Neural-network predictions for known or invented materials (not simulated directly).

Formula	Symmetry	System	Theory	Remark	Result
InAlP₂(001) covered by Ti₂AlC	-	-	ML-r2SCAN	-	interface energy -0.16 J/m²
VO₅P	C2	-	ML-r2SCAN	-	shear modulus 42.6 GPa
YbOF	P2	-	ML-PBEsol+U	without LO-TO splitting	top optical phonon 542 cm-1
Ru₃Co₅Zn₂₄Ti	C2	(1 1 1) slab	ML-r2SCAN	-	work function 4.25 eV